Surrogate-model predictions

Within surrogate r2SCAN+rVV10, cubic CaO(100) with a tetragonal NbTe4(100) overlayer (remark: this method failed a lab check: work of separation) is found to have a work of separation (WoS) of 0.4 J/m².
hexagonal Pt2Ge(11-21) with a cubic Pt(111) overlayer was studied in surrogate r2SCAN+rVV10, where its work of separation (WoS) equals 3.5 J/m².
Within surrogate r2SCAN+rVV10, an Al(001)/LiTaO3(11−20) stack (remark: this method failed a lab check: a work of adhesion's change between two substrates) is found to have an interfacial cleavage energy of 1.2 J/m².
Within surrogate r2SCAN+rVV10, cubic Cs2GeF6(111) with a monoclinic Co2Al9(101) overlayer (remark: this method failed a lab check: work of separation) is found to have a work of separation (WoS) of 0.5 J/m².
rhombohedral Bi2Se3(0001) with a cubic LaPb3(100) overlayer was studied in surrogate r2SCAN+rVV10 (remark: this method failed a lab check: work of separation), where its work of separation (WoS) equals 0.9 J/m².
trigonal SrSb2O6(10-12) with an orthorhombic MoO3(100) overlayer was studied in surrogate r2SCAN+rVV10, where its work of separation (WoS) equals 0.4 J/m².
Within surrogate r2SCAN+rVV10, orthorhombic Pt2Ge3(100) with a W(111) [Pm-3n] overlayer is found to have a work of separation (WoS) of 4.9 J/m².
Within surrogate r2SCAN+rVV10, Fm-3m Ir(111) on I222 Ag2BaSnS4(100) (remark: this method failed a lab check: work of separation) is found to have a work of separation (WoS) of 2 J/m².
cubic SiC2N4(110) with a tetragonal Bi2MgO6(110) overlayer was studied in surrogate r2SCAN+rVV10, where its work of separation (WoS) equals 0.7 J/m².
Within surrogate r2SCAN+rVV10, hexagonal Hf2S(0001) with a cubic CoAl(110) overlayer is found to have a work of separation (WoS) of 4.2 J/m².
Within surrogate r2SCAN+rVV10, cubic GaAs(110) with a trigonal PdTe2(0001) overlayer (remark: this method failed a lab check: work of separation) is found to have a work of separation (WoS) of 0.4 J/m².
tetragonal HfO2(100) with a cubic Cu(100) overlayer was studied in surrogate r2SCAN+rVV10 (remark: this method failed a lab check: work of separation), where its work of separation (WoS) equals 1.1 J/m².